Surrogate-model predictions

Formula; Functional; Interfacial work of separation [J m⁻²]
cubic Co2MnGa(100) covered by hexagonal Pt2Si3(0001); estimated r2SCAN+rVV10; 3.9
A15 Nb3Te(111) covered by rhombohedral Y2C(0001); estimated r2SCAN+rVV10; 2.3
TiSi2(001) (Fddd) covered by cubic HfC(100); estimated r2SCAN+rVV10; 2.35
P21/c As2Se3(010) on F-43m ScPtSb(110); estimated r2SCAN+rVV10; 0.94